Predictions of a model fitted to DFT:

[ML-r²SCAN+rVV10] monolayer GaS on Mg(10-10): unrelaxed work of separation W_sep = 0.28 J/m²
[ML-r²SCAN+rVV10] monolayer ZrSe2 on Bi(01-12): unrelaxed work of separation W_sep = 0.37 J/m²